A fitted model's guesses for materials that may not exist

We ran ML-r2SCAN+rVV10 on CsCuHfTe3 (P21/m) (at 300 K) and found that its specific-heat-weighted anharmonic phonon linewidth in percent of frequency is 3.38.
When Ac10Ag10O10S2Se3Te5 (No. 99) (calculated at 300 K) is calculated with ML-r²SCAN, the specific-heat-weighted anharmonic phonon linewidth in percent of frequency is 5.41.
When Cs2NiZr3Se8 (R-3m) (at 300 K) is calculated with ML-r²SCAN, the specific-heat-weighted anharmonic phonon linewidth in percent of frequency is 3.81.
We ran ML-r2SCAN+rVV10 on potassium tetrathiomolybdate (K2MoS4) (No. 62) (calculated at 300 K) and found that its specific-heat-weighted anharmonic phonon linewidth in percent of frequency is 7.45.
We ran ML-r²SCAN on BaInNbO5 (No. 15) (calculated at 300 K) and found that its specific-heat-weighted anharmonic phonon linewidth in percent of frequency is 4.03.
We ran ML-r²SCAN on O4RuSb (No. 14) (calculated at 300 K) and found that its specific-heat-weighted anharmonic phonon linewidth in percent of frequency is 0.59.
When Ba3Mg2SrTe6 (No. 12) (calculated at 300 K) is calculated with ML-r2SCAN+rVV10, the specific-heat-weighted anharmonic phonon linewidth in percent of frequency is 3.36.
We ran ML-r²SCAN on CeGd3Li2O15Se3 (No. 173) (calculated at 300 K) and found that its specific-heat-weighted anharmonic phonon linewidth in percent of frequency is 3.33.
We ran ML-r2SCAN+rVV10 on GaGeAsTe (P3m1) (at 300 K) and found that its specific-heat-weighted anharmonic phonon linewidth in percent of frequency is 0.48.
When FeN3O12TiZn (No. 6) (calculated at 300 K) is calculated with ML-r2SCAN+U, the specific-heat-weighted anharmonic phonon linewidth in percent of frequency is 6.52.
When GeSSe (No. 46) (calculated at 300 K) is calculated with ML-r2SCAN+rVV10, the specific-heat-weighted anharmonic phonon linewidth in percent of frequency is 2.15.
When Sr2WN3 (P-1) (at 300 K) is calculated with ML-r²SCAN, the specific-heat-weighted anharmonic phonon linewidth in percent of frequency is 2.26.
When farringtonite-type Co2MgO8P2 (calculated at 300 K) is calculated with ML-r2SCAN+U, the specific-heat-weighted anharmonic phonon linewidth in percent of frequency is 1.87.
We ran ML-r²SCAN on I6O18PtRb2 (No. 148) (calculated at 300 K) and found that its specific-heat-weighted anharmonic phonon linewidth in percent of frequency is 2.73.
When strontium lutetium oxide (SrLu2O4) (No. 62) (calculated at 300 K) is calculated with ML-r²SCAN, the specific-heat-weighted anharmonic phonon linewidth in percent of frequency is 2.10.
When terbium pyrogermanate (Tb2Ge2O7) (No. 35) (calculated at 300 K) is calculated with ML-r²SCAN, the specific-heat-weighted anharmonic phonon linewidth in percent of frequency is 2.66.
When GaInSe3TeZn (No. 1) (calculated at 300 K) is calculated with ML-r2SCAN+rVV10, the specific-heat-weighted anharmonic phonon linewidth in percent of frequency is 1.02.
When B4N4Se3 (No. 3) (calculated at 300 K) is calculated with ML-r²SCAN, the specific-heat-weighted anharmonic phonon linewidth in percent of frequency is 0.93.
When GaLiN (No. 164) (calculated at 300 K) is calculated with ML-r²SCAN, the specific-heat-weighted anharmonic phonon linewidth in percent of frequency is 1.53.
We ran ML-r²SCAN on Cs2OsF6 (P-3m1) (at 300 K) and found that its specific-heat-weighted anharmonic phonon linewidth in percent of frequency is 6.12.
When BaO3Tc (No. 62) (calculated at 300 K) is calculated with ML-r²SCAN, the specific-heat-weighted anharmonic phonon linewidth in percent of frequency is 1.71.
We ran ML-r²SCAN on CuInZr2O8 (C2/c) (at 300 K) and found that its specific-heat-weighted anharmonic phonon linewidth in percent of frequency is 2.47.
When AlS5Sr2Y (No. 36) (calculated at 300 K) is calculated with ML-r²SCAN, the specific-heat-weighted anharmonic phonon linewidth in percent of frequency is 1.64.
We ran ML-r2SCAN+rVV10 on Cd2MgSe4Zn (No. 121) (calculated at 300 K) and found that its specific-heat-weighted anharmonic phonon linewidth in percent of frequency is 1.45.
When Cs2AcHg2H13 (P41212) (at 300 K) is calculated with ML-r²SCAN, the specific-heat-weighted anharmonic phonon linewidth in percent of frequency is 7.18.
When C4H10BaN8O6 (P63) (at 300 K) is calculated with ML-r2SCAN+rVV10, the specific-heat-weighted anharmonic phonon linewidth in percent of frequency is 5.37.
When beryllium carbide (Be2C) (No. 225) (calculated at 300 K) is calculated with ML-r²SCAN, the specific-heat-weighted anharmonic phonon linewidth in percent of frequency is 0.63.
When CoSO4 (Cmcm) (at 300 K) is calculated with ML-r2SCAN+U, the specific-heat-weighted anharmonic phonon linewidth in percent of frequency is 2.00.
When CrO8Sc2Te (No. 65) (calculated at 300 K) is calculated with ML-r²SCAN, the specific-heat-weighted anharmonic phonon linewidth in percent of frequency is 1.28.
We ran ML-r²SCAN on Ba3Au3InO6 (R-3m) (at 300 K) and found that its specific-heat-weighted anharmonic phonon linewidth in percent of frequency is 3.66.
We ran ML-r²SCAN on PbSO3 (P21/m) (at 300 K) and found that its specific-heat-weighted anharmonic phonon linewidth in percent of frequency is 7.90.
When Ba2BiH (No. 186) (calculated at 300 K) is calculated with ML-r²SCAN, the specific-heat-weighted anharmonic phonon linewidth in percent of frequency is 2.44.